Properties predicted by machine learning for materials that may not exist

## VSe$_{2}$–single-layer ZrNCl interface
ML-r2SCAN+rVV10 with HSE06 band edges results
remark: this method failed a lab check
barrier height Φ$_{Bn}$: 0.6 eV

## Ag(110)–single-layer MoSe$_{2}$ interface
ML-r2SCAN+rVV10 with HSE06 band edges results
remark: this method failed a lab check
barrier height Φ$_{Bn}$: 0.4 eV

## PtTe$_{2}$–single-layer ZrS$_{3}$ interface
ML-r2SCAN+rVV10 with HSE06 band edges results
remark: this method failed a lab check
barrier height Φ$_{Bn}$: 0.1 eV

## monolayer TiS3 on Ir(110)
ML-r2SCAN+rVV10 with HSE06 band edges results
remark: this method failed a lab check
barrier height Φ$_{Bn}$: 0.2 eV

## Y(0001)–single-layer BiOI interface
ML-r2SCAN+rVV10 with HSE06 band edges results
remark: this method failed a lab check
barrier height Φ$_{Bn}$: -0.8 eV

## TiN(100)–single-layer GeS interface
ML-r2SCAN+rVV10 with HSE06 band edges results
remark: this method failed a lab check
barrier height Φ$_{Bn}$: 0.3 eV

## monolayer PbI2 on ZrSiTe
ML-r2SCAN+rVV10 with HSE06 band edges results
remark: this method failed a lab check
barrier height Φ$_{Bn}$: 0.7 eV

## Ru(0001)–single-layer WS$_{2}$ interface
ML-r2SCAN+rVV10 with HSE06 band edges results
remark: this method failed a lab check
barrier height Φ$_{Bn}$: 0.8 eV

## Pb(110)–single-layer MoSSe (Se side down) interface
ML-r2SCAN+rVV10 with HSE06 band edges results
remark: this method failed a lab check
barrier height Φ$_{Bn}$: 0.6 eV

## Ti$_{2}$CCl$_{2}$–single-layer TiS$_{3}$ interface
ML-r2SCAN+rVV10 with HSE06 band edges results
remark: this method failed a lab check
barrier height Φ$_{Bn}$: 0.3 eV

## Cu(100)–single-layer MoSi$_{2}$N$_{4}$ interface
ML-r2SCAN+rVV10 with HSE06 band edges results
remark: this method failed a lab check
barrier height Φ$_{Bn}$: 0.1 eV

## Pd(100)–single-layer WSSe (Se side down) interface
ML-r2SCAN+rVV10 with HSE06 band edges results
remark: this method failed a lab check
barrier height Φ$_{Bn}$: 1.2 eV